Rough figures, taken from calculations and perturbed at random.

With the approximate r²SCAN functional, the upper bound to the energy barrier for 2D migration in the (0 0 1) plane for interstitial nitrogen (N_i) diffusion in ordered ferroelectric ZrHfO4 (Pc, monoclinic, charge state +3) works out to about 0.66 eV.
For interstitial ruthenium (Ru_i) diffusion in hexagonal La2O3 (P-3m1, trigonal, charge state +2) (remark: If the spin changes on the way, to 2 unpaired electrons, the barrier in r2SCAN could be as low as 2.71 eV; If the spin changes on the way, to 2 unpaired electrons, the barrier in HSE06 could be as low as 2.69 eV), the 3D migration energy Em (upper bound) at the approximate r²SCAN level of theory is 3.62 eV.
When interstitial hydrogen (H_i) diffusion in α-quartz SiO2 (P3221, trigonal, charge state -1) is treated with approximate r²SCAN, the 3D migration energy Em (upper bound) is about 0.52 eV.
The approximate r²SCAN functional places the 3D migration energy Em (upper bound) for interstitial magnesium (Mg_i) diffusion in ordered ferroelectric ZrHfO4 (Pc, monoclinic, charge state +2) at about 3.90 eV.
